Crystal	Symmetry	Case	Method	Frequency below which heat is carried (50%) [cm-1]
Li2TmScO4	P21/c	at 300 K	ML-r2SCAN meta-GGA	58.9
CaGa₁₂Ge₄O₂₇	P3̄, No. 147	T/K = 300	ML-r2SCAN meta-GGA	68.3
BaCo2V2O8	I41/acd	at 300 K	ML-r2SCAN+U	51.1
ZrSn₂O₆	R3̄m, No. 166	T/K = 300	ML-r2SCAN meta-GGA	81.6